Surrogate-model predictions

compound & functional & remark & work of separation [J/m²] \\
\hline
P63/mmc Tc(0001) on P4mm BaTiO3(100) & ML-estimated r2SCAN+rVV10 & this method failed a lab check: work of separation & 2.3 \\